Estimated by a model fitted to DFT

cubic LaRh2(110) on a hexagonal Ti2GaC(0001) substrate was studied in ML-r²SCAN+rVV10, where its work of separation equals 4.23 J/m². Within ML-r²SCAN+rVV10, fcc Cu(111) on a NaCl-type NdTe(100) substrate is found to have a work of separation of 1.59 J/m². Within ML-r²SCAN+rVV10, rutile RuO2(100) on a cubic ZrRu(100) substrate is found to have a work of separation of 5.31 J/m². cubic YB12(111) on a hexagonal Ti2InN(0001) substrate was studied in ML-r²SCAN+rVV10, where its work of separation equals 8.4 J/m². trigonal Pr2O3(0001) on a cubic C(111) substrate was studied in ML-r²SCAN+rVV10, where its work of separation equals 2.23 J/m². Within ML-r²SCAN+rVV10, trigonal Nd2O2S(0001) on a fluorite-type HgF2(100) substrate is found to have a work of separation of 1.4 J/m². Within ML-r²SCAN+rVV10, P-3m1 ZrTe2(0001) on P-3m1 La2O3(01-11) (remark: this method failed a lab check: work of separation) is found to have a work of separation of 0.48 J/m². Within ML-r²SCAN+rVV10, CsCl-type PrHg(100) on a TiO2(112) [I41/amd] substrate (remark: this method failed a lab check: work of separation) is found to have a work of separation of 2.5 J/m².